| Formula | Space group | Case | Theory | Remark | Result |
|---|---|---|---|---|---|
| La6Sn3O2 | C2/m, monoclinic | - | ML-r2SCAN | - | compression modulus 55 GPa |
| Ga (010)–Ta-terminated Ta2N (10−11) interface | - | - | ML-r²SCAN+rVV10 | this method failed a lab check | interfacial cleavage energy 3.67 J/m2 |
| glassy Te77As21Si2 | - | - | ML-r²SCAN+D3 | a learned potential made the glass | energy of formation per atom 0.12 eV atom⁻¹ |
| hexagonal Re (0001) on cubic LiCl (100) | - | - | ML-r²SCAN+rVV10 with HSE06 band edges | this method failed a lab check | Schottky barrier to the conduction band 3.59 eV |
| amorphous Ni60Au24P16 | - | - | ML-r2SCAN | a learned potential made the glass; the modulus is about 15% above a fully relaxed glass's | E-modulus 87 GPa |
| junction between Cd0.625Mg0.375S0.1875Se0.8125 and InAlAs (In fraction 0.625), pseudomorphic on InP(001) | - | - | ML-HSE06 + SOC | this method failed a lab check | valence band offset ΔEv (positive if lower in In0.625Al0.375As) -1.05 eV |
| Mg2NiTa2O8 | C2/m, monoclinic | - | ML-r2SCAN | - | shear elastic modulus 66 GPa |
| Zn12Cu5Ag5Pt2 | Immm, orthorhombic | - | ML-r2SCAN | - | ΔHf -0.13 eV atom⁻¹ |
| CaEr2S4 | Pnma | Er and Ca on each other's sites, charge: 0 | ML-r²SCAN+rVV10 | - | close anti-site pair energy 0.71 eV |
| AgSiTe bilayer | - | - | ML-r²SCAN+rVV10 | this method failed a lab check | reversible work of separation per unit interface area 0.319 J/m2 |
| glassy Ta2O5-HfO2-Al2O3 (molar ratio 68.7:26.1:5.2) | - | - | ML-r²SCAN with HSE06's shift | a learned potential made the glass; this method failed a lab check | estimated Tauc optical gap 4.73 eV |
| BaMn(CrO4)2 | P-1, triclinic | - | ML-r²SCAN+U | - | compression modulus 47.9 GPa |
| Zn (0001)/1L SnS contact | - | - | ML-r²SCAN+rVV10 with HSE06 band edges | this method failed a lab check | Schottky barrier to the conduction band 0.89 eV |
| AlAs (110) contacted by Pd3Sn | - | - | ML-r2SCAN | - | areal energy density of the interface 0.58 J/m2 |
| Hf4CuNi3 | Pmm2 | - | ML-r2SCAN | - | ħω_p 3.31 eV |
| junction between In0.5Al0.5As0.5Sb0.5 and InAs, pseudomorphic on InAs(110) | - | - | ML-HSE06 + SOC | this method failed a lab check | valence band offset ΔEv (positive if lower in InAs) 0.15 eV |